formula; method; remark; Schottky barrier to the conduction band [eV]
P63/mmc TiSe(10-10) on P63/mmc InGaO3(10-10); ML-r2SCAN+rVV10 with HSE06 band edges; this method failed a lab check; 0.0
Cmcm YGe₃(001) deposited on Pnma dicalcium germanide (100); ML-r2SCAN+rVV10 with HSE06 band edges; this method failed a lab check; 0.6
P6̄m2 tungsten carbide (101̄0) deposited on P6₃/mmc boron nitride (0001); ML-r2SCAN+rVV10 with HSE06 band edges; this method failed a lab check; 4.0
R3̄m bismuth(011̄2) deposited on Cmcm indium vanadate (112); ML-r2SCAN+rVV10 with HSE06 band edges; this method failed a lab check; 1.1
P4/mmm TiAlN₂(001) [rock salt (100)] deposited on P2₁/c lanthanum oxyorthosilicate (010); ML-r2SCAN+rVV10 with HSE06 band edges; this method failed a lab check; 1.1
P3̄1m ditantalum nitride (0001) deposited on 4H silicon carbide (0001)A; ML-r2SCAN+rVV10 with HSE06 band edges; this method failed a lab check; 1.6
Pm-3m YPt3(111) on Fm-3m Rb2Se(110); ML-r2SCAN+rVV10 with HSE06 band edges; this method failed a lab check; 0.5
P4̄2₁c tetrapalladium sulfide (100) deposited on I4/mmm Sr₄P₂O(001), coincidence cell 2; ML-r2SCAN+rVV10 with HSE06 band edges; this method failed a lab check; 0.8
Fm3̄m aluminum(110) deposited on Ibam Ba₂ZnSb₂(010); ML-r2SCAN+rVV10 with HSE06 band edges; this method failed a lab check; 0.2
I4̄ trinickel phosphide (110) deposited on P3̄m1 lanthanum oxide (0001); ML-r2SCAN+rVV10 with HSE06 band edges; this method failed a lab check; 2.4
Fm3̄m aluminum(100) deposited on P4/nmm barium hydride iodide (001); ML-r2SCAN+rVV10 with HSE06 band edges; this method failed a lab check; 1.7
Fd3̄m YPt₂(110) deposited on I4/mmm K₂HgO₂(110); ML-r2SCAN+rVV10 with HSE06 band edges; this method failed a lab check; 0.6
P4/nmm zirconium silicon sulfide (001) deposited on I4̄ zinc aluminum selenide (100); ML-r2SCAN+rVV10 with HSE06 band edges; this method failed a lab check; 0.6
Cmcm zirconium disilicide (010) deposited on F4̄3m aluminum antimonide (110), coincidence cell 2; ML-r2SCAN+rVV10 with HSE06 band edges; this method failed a lab check; 1.1
Fm3̄m cobalt disilicide (111) deposited on P2/c lutetium tantalate (010); ML-r2SCAN+rVV10 with HSE06 band edges; this method failed a lab check; 0.8
P6₃/mmc titanium aluminum carbide 312 (0001) deposited on F4̄3m cadmium sulfide (100); ML-r2SCAN+rVV10 with HSE06 band edges; this method failed a lab check; 0.4
Im3̄m tantalum(100) deposited on R3̄m barium hexafluorosilicate (112̄0); ML-r2SCAN+rVV10 with HSE06 band edges; this method failed a lab check; 2.9
P6₃/mmc Ti₂AlN(0001) deposited on P6₃mc gallium nitride (0001)A, coincidence cell 3; ML-r2SCAN+rVV10 with HSE06 band edges; this method failed a lab check; 1.5
Pnnm CuSe2(010) on I-42d ZnCN2(110); ML-r2SCAN+rVV10 with HSE06 band edges; this method failed a lab check; 3.3
P4/mmm titanium aluminide (001) deposited on F4̄3m cadmium selenide (100); ML-r2SCAN+rVV10 with HSE06 band edges; this method failed a lab check; 0.1
Cmmm Ta5B6(010) on Cmme Pb2OClF(001); ML-r2SCAN+rVV10 with HSE06 band edges; this method failed a lab check; 0.8
Pm3̄n V₃Sn(110) deposited on Pnna GeAsSe(001); ML-r2SCAN+rVV10 with HSE06 band edges; this method failed a lab check; 1.3
P-6m2 WN(0001) on Cmcm YBO3(100); ML-r2SCAN+rVV10 with HSE06 band edges; this method failed a lab check; 2.8
Pm3̄n Mo₃Ga(111) deposited on P2₁/c lanthanum oxyorthosilicate (010), coincidence cell 4; ML-r2SCAN+rVV10 with HSE06 band edges; this method failed a lab check; 2.0